Machine-learning estimates for known or invented materials.

With ML-r²SCAN+rVV10 with HSE06 band edges, we obtain for cubic BN(100) on a K2S3(010) substrate a conduction band offset (film relative to the substrate) of 2.85 eV.
Calculations on RbPrSe2(0001) on an orthorhombic BiVO4(010) substrate with ML-r²SCAN+rVV10 with HSE06 band edges (remark: 4f levels left out) yield a conduction band offset (film relative to the substrate) of 2.13 eV.
Calculations on CaS(100) on a CsF(100) substrate, fit 2 with ML-r²SCAN+rVV10 with HSE06 band edges yield a conduction band offset (film relative to the substrate) of 0.10 eV.
Calculations on In2Se3(10-10) on a Nd2O3(0001) substrate with ML-r²SCAN+rVV10 with HSE06 band edges (remark: 4f levels left out) yield a conduction band offset (film relative to the substrate) of -2.33 eV.
Calculations on LiCl(100) on a Ta2O5(100) substrate with ML-r²SCAN+rVV10 with HSE06 band edges yield a conduction band offset (film relative to the substrate) of 3.89 eV.
Calculations on Ca3SnO(110) on a hexagonal MoTe2(0001) substrate with ML-r²SCAN+rVV10 with HSE06 band edges yield a conduction band offset (film relative to the substrate) of 0.46 eV.
With ML-r²SCAN+rVV10 with HSE06 band edges, we obtain for I-42d MgSiAs2(100) on Fd-3m ZnGa2O4(100), fit 2 a conduction band offset (film relative to the substrate) of 0.58 eV.
Calculations on ilmenite-type CaSnO3(0001) on an YOF(0001) substrate with ML-r²SCAN+rVV10 with HSE06 band edges yield a conduction band offset (film relative to the substrate) of -0.64 eV.
With ML-r²SCAN+rVV10 with HSE06 band edges, we obtain for Fm-3m KF(100) on P21 Te2O5(001) a conduction band offset (film relative to the substrate) of 4.30 eV.
Calculations on KYS2(0001) on an AlInAs2(100) [zincblende (110)] substrate with ML-r²SCAN+rVV10 with HSE06 band edges yield a conduction band offset (film relative to the substrate) of 2.75 eV.
Calculations on AgGaSe2(110) on a BaZrO3(100) substrate with ML-r²SCAN+rVV10 with HSE06 band edges yield a conduction band offset (film relative to the substrate) of -1.32 eV.
Calculations on hexagonal CdSe(11-20) on a cubic CdSe(110) substrate with ML-r²SCAN+rVV10 with HSE06 band edges yield a conduction band offset (film relative to the substrate) of 0.04 eV.
Calculations on P-4m2 InGaSb2(001) [zincblende (100)] on Cmce BaSiN2(010) with ML-r²SCAN+rVV10 with HSE06 band edges yield a conduction band offset (film relative to the substrate) of -3.11 eV.
Calculations on Pnma SrGd2O4(100) on Fm-3m MgS(100) with ML-r²SCAN+rVV10 with HSE06 band edges (remark: 4f levels left out) yield a conduction band offset (film relative to the substrate) of 0.50 eV.
Calculations on P42/nmc HgI2(001) on I-4 Cu2ZnSnS4(001), fit 2 with ML-r²SCAN+rVV10 with HSE06 band edges yield a conduction band offset (film relative to the substrate) of -0.75 eV.
With ML-r²SCAN+rVV10 with HSE06 band edges, we obtain for cubic C(111) on an Y2O3(110) substrate a conduction band offset (film relative to the substrate) of 1.25 eV.
With ML-r²SCAN+rVV10 with HSE06 band edges, we obtain for ZnSe(110) on a BeSe(110) substrate a conduction band offset (film relative to the substrate) of -0.90 eV.
Calculations on Fdd2 PdF4(110) on C2/c GdNbO4(010) with ML-r²SCAN+rVV10 with HSE06 band edges (remark: 4f levels left out) yield a conduction band offset (film relative to the substrate) of -3.06 eV.
Calculations on Pnnm FeSe2(010) on P-3m1 Sn2Sb2Te5(0001) with ML-r²SCAN+rVV10 with HSE06 band edges yield a conduction band offset (film relative to the substrate) of 1.17 eV.
Calculations on CdTe(110) on a CaO(100) substrate, fit 2 with ML-r²SCAN+rVV10 with HSE06 band edges yield a conduction band offset (film relative to the substrate) of -3.02 eV.
Calculations on Pbcn Rh2S3(100) on P21/c Bi2O3(010) with ML-r²SCAN+rVV10 with HSE06 band edges yield a conduction band offset (film relative to the substrate) of -0.68 eV.
Calculations on K3OI(100) on a MgAl2Se4(0001) substrate with ML-r²SCAN+rVV10 with HSE06 band edges yield a conduction band offset (film relative to the substrate) of 1.44 eV.
With ML-r²SCAN+rVV10 with HSE06 band edges, we obtain for tetragonal GeO2(110) on a LuPO4(100) substrate a conduction band offset (film relative to the substrate) of -3.93 eV.
With ML-r²SCAN+rVV10 with HSE06 band edges, we obtain for KLaTe2(0001) on a CaO(100) substrate a conduction band offset (film relative to the substrate) of -1.34 eV.